# Estimates from a network trained on simulations for known or invented materials

[ML-r2SCAN meta-GGA] ScMgGa₂ (P4/mmm, No. 123): stiffness matrix element C44 = 66 GPa
[ML-r2SCAN meta-GGA] CaHf₆Mg₂Sc₂₄ (C2/m, No. 12): stiffness matrix element C44 = 38 GPa
[ML-r2SCAN meta-GGA] ScMgBi₂ (P4/mmm, No. 123): stiffness matrix element C44 = 14 GPa
[ML-r2SCAN meta-GGA] YN4Si2 (Cmmm): stiffness matrix element C44 = 75 GPa
[ML-r2SCAN meta-GGA] Zr4MoZn3 (P4/mmm): stiffness matrix element C44 = 59 GPa
[ML-r2SCAN meta-GGA] SnTi₆S₈ (R3̄, No. 148): stiffness matrix element C44 = 47 GPa
[ML-r2SCAN meta-GGA] SrBe2Sn2O7 (I4/mmm): stiffness matrix element C44 = 94 GPa
[ML-r²SCAN+U] Rb₄K₂Fe₂Se₅ (C2/m, No. 12): stiffness matrix element C44 = 8 GPa
[ML-r²SCAN+U] Sr₃CoIrO₆ (C2/c, No. 15): stiffness matrix element C44 = 51 GPa
[ML-r2SCAN meta-GGA] CaBe₂Si₇Tc₁₀Ni₂ (I4/mcm, No. 140): stiffness matrix element C44 = 78 GPa
[ML-r2SCAN meta-GGA] Sc₉FeNi₉Pd₆Ru₂ (P4/mmm, No. 123): stiffness matrix element C44 = 67 GPa
[ML-r2SCAN meta-GGA] GdMgRuB6 (Pmma): stiffness matrix element C44 = 158 GPa
[ML-r2SCAN meta-GGA] Y₄CdMo₃Se₃O₂₂ (P2₁, No. 4): stiffness matrix element C44 = 33 GPa
[ML-r2SCAN meta-GGA] Ta₅Ru₃ (Cmmm, No. 65): stiffness matrix element C44 = 106 GPa
[ML-r2SCAN meta-GGA] CuCoCr4S8 (F-43m): stiffness matrix element C44 = 42 GPa
[ML-r2SCAN meta-GGA] CaAuGe (P6₃mc, No. 186): stiffness matrix element C44 = 33 GPa
[ML-r2SCAN meta-GGA] Ni₅Al (Cmmm, No. 65): stiffness matrix element C44 = 145 GPa
[ML-r2SCAN meta-GGA] YSi₅ (P3, No. 143): stiffness matrix element C44 = 49 GPa
[ML-r2SCAN meta-GGA] HfCu5As (P4/mmm): stiffness matrix element C44 = 58 GPa
[ML-r²SCAN+rVV10] SrBi2SnS6 (R3): stiffness matrix element C44 = 15 GPa
[ML-r2SCAN meta-GGA] YIr₂Ge₇ (I4/mmm, No. 139): stiffness matrix element C44 = 51 GPa
[ML-r2SCAN meta-GGA] Y₄ScSe₄ (I4/m, No. 87): stiffness matrix element C44 = 22 GPa
[ML-r2SCAN meta-GGA] Ga₂Hf₅N₃ (R3̄m, No. 166): stiffness matrix element C44 = 133 GPa
[ML-r²SCAN+rVV10] Bi₂Cd₂Sb₃ (C2/m, No. 12): stiffness matrix element C44 = 17 GPa
[ML-r2SCAN meta-GGA] HfPt₅Ge (C2/m, No. 12): stiffness matrix element C44 = 84 GPa
[ML-r2SCAN meta-GGA] Pt₂Ge₂Al (I4/mmm, No. 139): stiffness matrix element C44 = 25 GPa
[ML-r2SCAN meta-GGA] La3Hf9Zn16Ga16 (C2/m): stiffness matrix element C44 = 75 GPa
[ML-r2SCAN meta-GGA] Nb₃CoNi₂Al₃ (P6̄2m, No. 189): stiffness matrix element C44 = 113 GPa
[ML-r2SCAN meta-GGA] Zr₅Nb₂W₅ (C2/m, No. 12): stiffness matrix element C44 = 54 GPa
[ML-r²SCAN+rVV10] YPTe2S2 (P-1): stiffness matrix element C44 = 9 GPa
[ML-r²SCAN+U] Mn₂Cr₇Sn₃O₂₂ (I4/m, No. 87): stiffness matrix element C44 = 92 GPa
[ML-r2SCAN meta-GGA] Mg₅In₄Pd (P4/mmm, No. 123): stiffness matrix element C44 = 19 GPa